Surrogate-model predictions

ML-predicted r2SCAN+rVV10 gives cubic SnF$_{3}$(100) on top of trigonal MgCl$_{2}$(0001) a work of separation of 0.2 J/m².